Estimates, from a fitted model

For each compound: ML-estimated lattice constant c [Å]; ML-estimated average volume per atom [Å³]
CaZnSi (calcium zinc silicide) (P6₃/mmc): 8.84 21.3
TaI₄F (I-4): 8.31 34.9
Na₂Pt₀.₄Sb₀.₆C₂ (P-3m1): 6.29 20.0
Nb4PdC3 (P63/mmc): 14.81 12.65
TmScSb (thulium scandium antimonide) (I4/mmm): 10.23 24.7
BaCoGaO₄ (barium cobalt gallium oxide) (P6₃): 7.56 14.98
GaAl₀.₉₅In₀.₀₅Sb₂ (gallium aluminum indium antimonide) (I-42d): 11.88 28.7
La₀.₉₆Nd₀.₀₄PS₄ (I4₁/acd): 12.62 24.1
Y-Tm compound Y₄Tm₃ (R-3): 10.62 31.7
Dy-Tl-Bi-Pd compound DyTl₀.₉₂Bi₀.₀₈Pd (P-62m): 4.223 21.7
Na2MgO2 (I4/mmm): 8.18 12.52